Output of a DFT surrogate (not calculations).

We ran ML-DFT (r2SCAN) on the (001) surface of ZrSiSe (I4/mmm) and found that its work function is 4.88 eV.
We ran ML-DFT (r2SCAN) on La$_{8}$Ta$_{3}$Ni$_{5}$Pt$_{3}$(011) (No. 44) and found that its work function is 2.73 eV.
We ran ML-r2SCAN+rVV10 on Pd$_{2}$Cu$_{5}$(010) (No. 65) and found that its work function is 4.83 eV.
We ran ML-DFT (r2SCAN) on Mo$_{2}$Si$_{3}$(131) (No. 63) and found that its work function is 4.55 eV.
When Sm$_{2}$CoSi$_{2}$(100) (No. 127) is calculated with ML-DFT (r2SCAN), the work function is 3.54 eV.
We ran ML-DFT (r2SCAN) on the (010) surface of Er3Ag4Ge4 (Immm) and found that its work function is 4.18 eV.
We ran ML-DFT (r2SCAN) on the (010) surface of Ni$_{2}$N (dinickel nitride) (No. 58) and found that its work function is 4.98 eV.
When TiNi$_{2}$B$_{2}$(110) (No. 139) is calculated with ML-DFT (r2SCAN), the work function is 4.50 eV.
We ran ML-DFT (PBEsol) on CaNi$_{2}$SnAs(110) (No. 107) and found that its work function is 3.75 eV.
We ran ML-DFT (r2SCAN) on Pd$_{2}$Zn$_{13}$(010) (No. 12) and found that its work function is 4.50 eV.
We ran ML-DFT (r2SCAN) on Zr$_{2}$CdC(10-14) (No. 166) and found that its work function is 3.54 eV.
When the (13-2) surface of Ba5VN5 (C2/m) is calculated with ML-r2SCAN+rVV10, the work function is 2.13 eV.
When Y$_{3}$Fe$_{4}$Ge$_{6}$(010) (No. 11) is calculated with ML-DFT (r2SCAN), the work function is 3.90 eV.
We ran ML-DFT (r2SCAN) on CuOs$_{2}$Fe$_{2}$(201) (No. 127) and found that its work function is 4.95 eV.
We ran ML-DFT (r2SCAN) on Ca$_{6}$Mg$_{2}$O(331) (No. 225) and found that its work function is 3.01 eV.
We ran ML-DFT (r2SCAN) on Ti$_{18}$Mn$_{2}$Ga$_{3}$Fe$_{6}$Mo$_{3}$(001) (No. 6) and found that its work function is 3.82 eV.
When the (111) surface of W2MoN3 (P4mm) is calculated with ML-DFT (r2SCAN), the work function is 4.51 eV.
When Sc$_{3}$SnZn$_{4}$(11-23) (No. 166) is calculated with ML-DFT (r2SCAN), the work function is 3.80 eV.
When Hf$_{2}$Cd(111) (No. 139) is calculated with ML-DFT (r2SCAN), the work function is 3.84 eV.
When the (111) surface of Al (aluminium) is calculated with ML-DFT (r2SCAN), the work function is 4.12 eV.
We ran ML-r2SCAN+rVV10 on Ni$_{9}$Sn$_{2}$Sb(103) (No. 123) and found that its work function is 4.65 eV.
When LaIrGe(110) (No. 109) is calculated with ML-DFT (r2SCAN), the work function is 3.50 eV.
We ran ML-r2SCAN+rVV10 on Gd$_{3}$ZnO(110) (No. 221) and found that its work function is 2.90 eV.
We ran ML-DFT (r2SCAN) on PtAu$_{2}$B$_{2}$(20-21) (No. 194) and found that its work function is 5.22 eV.